According to ML-r²SCAN+rVV10, C13H20I2O5 in P1 has a predicted band gap of 3.62 eV.
According to ML-r²SCAN on a learned potential's paths, nitrogen vacancy migration in NbHfN in P4/nmm (path: the easiest) has an E_mig of 2.48 eV.